Surrogate-model predictions

Crystal & Method & Remark & Work of separation [J/m²] \\
\hline
face-centered cubic Rh (100)/orthorhombic AgCuS (001) interface & surrogate r2SCAN+rVV10 & this method failed a lab check: work of separation & 3.01 \\
Pnma SrCO3(101) on Fd-3m La2Zr2O7(110) & surrogate r2SCAN+rVV10 & - & 0.84 \\
body-centered cubic Mo (110)/tetragonal TiAlN2 (001) [rock salt (100)] interface & surrogate r2SCAN+rVV10 & - & 3.25 \\
hexagonal LaGa2 (10-11)/hexagonal NbSe2 (0001) interface & surrogate r2SCAN+rVV10 & - & 1.44 \\
F-43m CdTe(110) on R3m BaTiO3(11-20) & surrogate r2SCAN+rVV10 & - & 0.46 \\
hexagonal Ti2GaC (0001)/cubic NiAl (111) interface & surrogate r2SCAN+rVV10 & - & 4.39 \\
rhombohedral B13C2 (01-12)/cubic Li2S (110) interface & surrogate r2SCAN+rVV10 & this method failed a lab check: work of separation & 1.25 \\
AgMg (110) deposited on Ta-terminated TaN (0001) (ε-TaN structure) & surrogate r2SCAN+rVV10 & this method has passed no lab check, and failed one on pairs that react & 3.62 \\